Sc3MgRu2 (No. 123) by ML-DFT-r2SCAN => ρ(300 K) 12 μΩ-cm